# Estimates from a network trained on simulations

Within ML-r2SCAN, orthorhombic sodium aluminum zinc sulfide (NaAlZn₂S₄) in Pnma is found to have a hole mass of 1.57 m_e.
Within ML-r²SCAN+rVV10, hexagonal potassium mercury sulfide (K₆HgS₄) in P6₃mc is found to have a hole mass of 4.6 m_e.
CsMnO4 in Pnma was studied in ML-r2SCAN, where its hole mass equals 11.9 m_e.
Within ML-r2SCAN, Al14SnIrO6F35 in R3m is found to have a hole mass of 33 m_e.